Neural-network predictions (not first-principles results):

[ML-r2SCAN] Mg9Ni8Ge3Pt [Cmmm]: ħω_p,min = 3.4 eV
[ML-r²SCAN+rVV10] Al–La–Ba–O glass (35.2 at.% Al, 3.2 at.% La, 2 at.% Ba and 59.6 at.% O) (remark: a learned potential made the glass): mean cation coordination number = 4.9
[ML-r²SCAN+rVV10] monoclinic CsInSe2 [C2/c]: energy spacing of the two uppermost valence bands = 0.00 eV
[ML-r²SCAN+U] triclinic Ba2Mo3O8 [P-1], at 300 K: percentage contribution of four-phonon processes to the scattering of heat-carrying phonons = 5.3
[ML-r2SCAN] orthorhombic Rb3POS3 [Cmc21]: energy distance from the lowest conduction band to the next = 0.4 eV
[ML-r²SCAN+U shifted to the HSE06 gap] MoMn(CO3)2 [P-1]: long-wavelength refractive index = 1.9
[ML-r²SCAN+SOC] tetragonal Cu2CdO4 [I41/a]: spin-splitting energy ΔE (CB) = 0 meV
[ML-r²SCAN with HSE06 band edges] orthorhombic Hg5(BO3)3F [Pnma], Se_F center, in the growth that favours it most (remark: further charges may be stable): defect formation energy at the valence band maximum (q = -1) = 4.3 eV
[ML-r2SCAN] hexagonal LaAuGa [P-62m]: Debye characteristic temperature = 215 K
[ML-r2SCAN] monoclinic La4Zn3Hf5 [Pm]: mean atomic volume = 25 A^3/atom
[ML-r²SCAN+rVV10 with HSE06 band edges] tetragonal ZrSiS(001)/tetragonal CdSnP2(110) interface (remark: this method failed a lab check): ΦBp = 0.8 eV
[ML-r²SCAN+SOC] monoclinic KI2SO2F5 [P21/m]: valence-band spin-splitting constant = 0.000 eV Å